Approximate values: calculated results with some random noise added.

The short answer is that the approximate r2SCAN+rVV10 with HSE06 band edges valence band discontinuity ΔE_v (positive if higher in LaOS) for an orthorhombic LaOS(110)/rhombohedral Sb2TeSe2(0001) junction is about 0.3 eV.
The approximate r2SCAN meta-GGA functional places the segregation energy E_seg from the Si0.5Ge0.5 interior for the Si0.5Ge0.5/Si(001) interface containing O interstitials (0.84×10¹⁴/cm²) (remark: the alloy is an ordered stand-in) at about -0.1 eV.
[approximate r2SCAN+rVV10 with HSE06 band edges] The conduction band discontinuity ΔE_c (positive if higher in CuNbO3) for a monoclinic CuNbO3(110)/cubic ErAuSn(100) junction (remark: 4f levels left out) is 0.1 eV.
Property: complex binding energy (positive means attraction) for neutral pair from neutral constituents; system: P on Si's site next to interstitial H in diamond cubic Si (Fd-3m); approximate HSE06 hybrid DFT value: about 1.5 eV.
Checked the approximate r2SCAN+rVV10 with HSE06 band edges conduction band discontinuity ΔE_c (positive if higher in CaFI) for the CaFI/HfS2 vdW heterojunction and got 3.34 eV.
With the approximate r2SCAN (VASP, relaxed) functional, the change in electron Schottky barrier height for a-Hf0.50Si0.50/Si interface model 1 with B_Si in plane 4 (site 2, 4 Si in the first shell) works out to 0.80 eV.
Approximate r2SCAN meta-GGA | an interfacial Ga_Ge or Ga_Si defect in the Ge/Si(110) heterostructure (1.59×10¹⁴/cm²) | site energy when replacing a host atom in the second silicon atomic layer, with the main interface site taken as zero | about 0.32 eV
At the approximate r2SCAN meta-GGA level, the minimum computed energy of the pair at 4.43 Å relative to the pair at its shortest separation (total charge -3) for an aluminum–carbon defect pair (Al_Zr–C_O) in hafnium zirconate (Pc, ordered alloy phase) is -0.44 eV.
With the approximate HSE06 hybrid DFT functional, the (+/0) donor level above the valence band for a lanthanum–oxygen defect pair (La_Ca–O_F) in alpha-calcium difluoride works out to about 3.16 eV.
In the approximate HSE06 hybrid DFT description of a carbon–nitrogen defect pair (C_O–N_O) in hafnium dioxide (Pca21), the metastable (-/2-) double acceptor level above the valence band is about 4.2 eV.
For tellurium occupying the germanium site at the interface of GaAs grown on (001)-oriented germanium (1.55×10¹⁴/cm²), approximate r2SCAN meta-GGA gives the impurity energy at the interface relative to the Ge interior as -0.2 eV.
For the segregation energy E_seg from the GaAs interior for Al0.5Ga0.5As on (001) GaAs with P substitution for As at the interface (0.78×10¹⁴/cm²), the approximate r2SCAN meta-GGA value is about -0.03 eV.
Method: approximate HSE06 hybrid DFT; property: segregation energy E_seg from the GaP interior; structure: F as an interstitial at the interface of GaP on Si(001) (1.69×10¹⁴ per cm²); value: -0.69 eV.
In the case of cubic AlP(110) on a tetragonal MgF2(100) substrate, the work of separation per unit area from approximate r2SCAN+rVV10 is 0.60 J/m2.
For F as an interstitial at the interface of Si0.75Ge0.25 on Si(110) (1.19×10¹⁴ per cm²) (remark: the alloy is an ordered stand-in), the ΔE (main interface site → interstitial site in bulk Si0.75Ge0.25) expected from approximate HSE06 hybrid DFT is 0.03 eV.
The approximate PBE0 value of the (4+/3+) transition level above the valence band for a germanium–vacancy defect pair (Ge_Al–V_N) in w-aluminium nitride (remark: Ge_Al–v_N(+4) may not be converged; at or just beyond a band edge in HSE06) is 0.70 eV.
